Machine-learning estimates, not calculations

ML-HSE06 predicts that substitutional Sr on the Hf site directly beside Al at a site normally held by Hf in monoclinic HfO2 in P21/c (remark: shallow levels aren't counted) has a transition level above valence band (-1/-3) of 1.98 eV.
estimated HSE06 predicts that a single Ga atom replacing In adjacent to the Cd_In substitutional defect in bixbyite In2O3 (remark: shallow levels aren't counted) has a thermodynamic 0/-1 level above the valence band of 0.92 eV.
ML-r2SCAN gives the Ga_O–V_O complex [+1] in ZrO2 (monoclinic) a diffusion barrier of 2.77 eV.
surrogate HSE06 predicts that a P atom occupying a Si site paired with Sn on the C site in 4H-SiC in P63mc (remark: shallow levels aren't counted) has a ε(+2/+1) above the valence band maximum of 0.15 eV.
ML-predicted HSE06 gives substitutional Zr on the Sn site immediately neighbouring a single C atom replacing O in rutile SnO2 a binding energy associated with C_O(+2) + Zr_Sn(0) → C_O–Zr_Sn(+2) of 0.13 eV.
ML-estimated HSE06 gives a complex of a Be_Ti substitution and a Co atom at an interstitial site in rutile (TiO2) (remark: shallow levels aren't counted) a 0/-1 charge-state transition energy above the VBM of 2.59 eV.
surrogate HSE06 gives Zr at a site normally held by Ge as a nearest neighbour of N at a site normally held by O in alpha-quartz GeO2 a binding energy associated with N_O(0) + Zr_Ge(0) → N_O–Zr_Ge(0) of -0.33 eV.
ML-estimated HSE06 gives the Fe_Al-N_i pair in wurtzite AlN in P63mc (remark: shallow levels aren't counted) a position of the -2/-4 level above the VBM of 5.43 eV.
surrogate r2SCAN gives the interstitial F atom, q = +1 in SiO2 in P3221 (α-quartz) a diffusion barrier of 1.18 eV.
ML-predicted HSE06 predicts that the Mn interstitial with Si at a site normally held by Ga as its nearest neighbour in wurtzite GaN has an equilibrium binding energy at the valence band's top of -1.54 eV.
ML-HSE06 predicts that a nearest-neighbor pair of a Cu atom at an interstitial site and Te at an O site in zircon-type HfSiO4 has a binding energy (positive if they attract) (Te_O(+4) + Cu_i(+2) → Te_O–Cu_i(+6)) of -1.97 eV.
ML-predicted HSE06 predicts that an O vacancy paired with a Cu interstitial in wurtzite ZnO in P63mc (remark: shallow levels aren't counted) has a thermodynamic charge transition level (+4/+3) from the valence band of 0.06 eV.
surrogate HSE06 predicts that Si substituting for Al in the first coordination shell of the Na_i defect in θ-Al2O3 has a binding energy (Fermi level at mid-gap) of -0.45 eV.
surrogate HSE06 gives a complex of a lanthanum atom occupying a silicon site and a tin atom occupying a silicon site in β-Si3N4 a binding energy (positive if they attract) (La_Si(+1) + Sn_Si(0) → La_Si–Sn_Si(+1)) of 0.28 eV.
estimated HSE06 predicts that Ta substituting for B in the first coordination shell of a single Zn atom replacing B in c-BN (remark: shallow levels aren't counted) has a ε(+1/0) measured down from the conduction band edge of 1.87 eV.
ML-estimated HSE06 predicts that the Cl_i-Co_i complex in silicon has a binding energy associated with Cl_i(0) + Co_i(+1) → Cl_i–Co_i(+1) of 0.5 eV.
surrogate HSE06 predicts that the Be_Ga substitutional defect directly beside Na at a site normally held by Zn in InGaZnO4 in P2/m (an ordered alloy) has a binding energy (Fermi level at the conduction band's bottom) of -0.25 eV.
ML-predicted HSE06 gives a complex of an extra Cu atom between lattice sites and B at a site normally held by Ca at nearest-neighbour separation in fluorite CaF2 a complex binding energy, B_Ca(+1) + Cu_i(+1) → B_Ca–Cu_i(+2) of 0.78 eV.
ML-HSE06 gives the I_Se-N_Se pair in zinc-blende ZnSe a defect-pair binding energy for I_Se(+1) + N_Se(-1) → I_Se–N_Se(0) of 0.49 eV.